{"compound": "amorphous Fe61B33C6", "method": "ML-r2SCAN meta-GGA", "remark": "a learned potential made the glass; the modulus is about 15% above a fully relaxed glass's", "elastic modulus [GPa]": 222}